Surrogate-model predictions

## 4H-SiC (P63mc), Ga on C's site next to Sc on Si's site
ML-estimated HSE06 results
binding energy (Fermi level at the valence band maximum, > 0 is attractive): 1.63 eV